Estimated by a model fitted to DFT

- monoclinic Ga2O3, Mg on Ga's site next to interstitial Fe: ML-predicted HSE06 (remark: shallow levels aren't counted) 0/-1 ionization level above the VBM 4.15 eV
- orthorhombic Si2N2O, Se on O's site next to Te on N's site: ML-HSE06 (remark: shallow levels aren't counted) transition level for +2/+1 relative to the VBM 0.67 eV